Estimates, from a fitted model

Columns: ML-estimated lattice parameter c [angstroms]; ML-estimated enthalpy of formation ΔH_f [eV per atom]; ML-estimated Debye temperature Θ_D [K]; ML-estimated average volume per atom [Å³ per atom]; ML-estimated thermal conductivity k [W/(m K)]
Ge5H8Cl4 (I-4) | 8.2 -0.27 179 18.12 2.25
PdAg2F6 (P4_2/mnm) | 9.4 -1.32 198 14.41 1.21
GaNiIn3S7 (P6_3) | 10.1 -0.75 254 21.8 1.64
Ni9As7Pt (P-6) | 4.64 -0.34 308 13.48 11.5
ZnFeAsO (P4/nmm) | 9.9 -0.89 307 14.65 4.59
Hg4I6O (P63mc) | 8.3 -0.38 89.4 35.3 0.313
LaK9Te6 (I4/mcm) | 12.6 -1.28 161 40.4 0.86
PdAlLa3Se7 (P6_3) | 5.9 -1.73 227 25.6 0.82
AuLu2AgO5 (P-4b2) | 8.8 -2.24 290 13.55 2.31
HgLa2BaS5 (I4/mcm) | 14.3 -2.00 234 25.7 0.78
SrTeSbO6 (P312) | 5.3 -1.97 386 14.44 5.2
InIrGd (P-62m) | 4.26 -0.69 209 21.3 10.5
RbBaCO3F (P-6m2) | 4.75 -2.62 273 17.84 1.29
Dy7InNi4Ge12 (P4/m) | 4.53 -0.73 308 18.77 9.7
MnB2Cl2 (P4/mbm) | 8.5 -0.96 339 16.43 6.0
IrZn (P4/mmm) | 4.07 -0.23 329 13.77 89